Estimated by a model fitted to DFT

1. cubic perovskite-type SrVO3(110) with a Ce(111) overlayer: ML-r2SCAN+rVV10 (remark: this method has passed no lab check, and failed one on pairs that react) W_sep 2.7 J/m^2
2. Y3TaO7(100)/Na2PtO2(001) junction: ML-r2SCAN+rVV10 W_sep 1.6 J/m^2
3. Ho(0001)/Dy(0001) junction: ML-r2SCAN+rVV10 W_sep 2.4 J/m^2
4. GaSb(100)/Bi2O2Se(101) junction: ML-r2SCAN+rVV10 W_sep 0.8 J/m^2
5. Ru(0001) on CaTiO3(100) (orthorhombic perovskite structure): ML-r2SCAN+rVV10 (remark: this method failed a lab check: a work of adhesion's change between two substrates) W_sep 1.2 J/m^2
6. Pm-3m RuAl(100) on Pm-3m Na3OCl(100): ML-r2SCAN+rVV10 (remark: this method failed a lab check: work of separation) W_sep 2 J/m^2
7. scheelite-type LiYF4(112) with a Re(0001) overlayer: ML-r2SCAN+rVV10 (remark: this method failed a lab check: a work of adhesion's change between two substrates) W_sep 0.6 J/m^2
8. Bi(0001)/Al4C3(0001) junction: ML-r2SCAN+rVV10 (remark: this method failed a lab check: work of separation) W_sep 0.4 J/m^2
9. Pm-3m LuMg(110) on Fddd TiGe2(111): ML-r2SCAN+rVV10 W_sep 2.7 J/m^2
10. RuSi(100)/Bi2MgO6(100) junction: ML-r2SCAN+rVV10 W_sep 4 J/m^2
11. MnP-type PdSi(111) with a Re(0001) overlayer: ML-r2SCAN+rVV10 (remark: this method has passed no lab check, and failed one on pairs that react) W_sep 3.9 J/m^2
12. Os(0001)/Hf(0001) junction: ML-r2SCAN+rVV10 W_sep 5.8 J/m^2